Estimated by a model fitted to DFT

According to ML-estimated r²SCAN+rVV10, the rhombohedral Ti5Al2C3(0001)/cubic MgPd(110) interface has a work of separation W_sep of 3.24 J/m2.

At the ML-estimated r²SCAN+rVV10 level, the rhombohedral antimony(0001)/pyrochlore bismuth iridate (111) interface shows a work of separation W_sep of 0.93 J/m2.

According to ML-estimated r²SCAN+rVV10, the trigonal magnesium bromide (0001)/zircon-type hafnium silicate (101) interface has a work of separation W_sep of 0.41 J/m2.

At the ML-estimated r²SCAN+rVV10 level, the titanium aluminide (101)/yttrium disilicate (111) (thortveitite type) interface (remark: this method failed a lab check: a work of adhesion's change between two substrates) shows a work of separation W_sep of 1.29 J/m2.

According to ML-estimated r²SCAN+rVV10, the hexagonal tungsten mononitride (10-12)/tetragonal Zr3Te(100) interface has a work of separation W_sep of 3.82 J/m2.

According to ML-estimated r²SCAN+rVV10, the tetragonal molybdenum dioxide (100)/orthorhombic nickel monosilicide (011) interface has a work of separation W_sep of 1.71 J/m2.

At the ML-estimated r²SCAN+rVV10 level, the rhombohedral diyttrium carbide (0001)/cubic SrPd2(111) interface shows a work of separation W_sep of 1.83 J/m2.

According to ML-estimated r²SCAN+rVV10, Fm-3m Pd(111) on Cccm SrGa2Te4(010) (remark: this method failed a lab check: work of separation) has a work of separation W_sep of 1.1 J/m2.

At the ML-estimated r²SCAN+rVV10 level, the fcc copper(110)/triclinic Nb2Se9(001) interface (remark: this method failed a lab check: work of separation) shows a work of separation W_sep of 1.36 J/m2.

According to ML-estimated r²SCAN+rVV10, the L12 CuAu3(110)/cubic yttrium hexaboride (110) interface has a work of separation W_sep of 2.86 J/m2.

At the ML-estimated r²SCAN+rVV10 level, the hexagonal tantalum diboride (10-11)/rhombohedral sodium bifluoride (01-12) interface (remark: this method failed a lab check: work of separation) shows a work of separation W_sep of 0.47 J/m2.

At the ML-estimated r²SCAN+rVV10 level, the B2 PrMg(100)/β-BaCu4S3(010) interface (remark: this method failed a lab check: work of separation) shows a work of separation W_sep of 1.39 J/m2.